Estimates, from a fitted model

ML-estimated energy of formation [eV per atom]
CaTiAlO4F: -3.49
CrK3Lu3O11: -2.66
Ru0.95Pd0.05S1.96: -0.68
AsCl7: -0.54
Fe2.9Cu0.1O4: -1.66
Ba2Sn [Pnma]: -0.69
ClCsN2O2: -0.70
Au2Ta: -0.11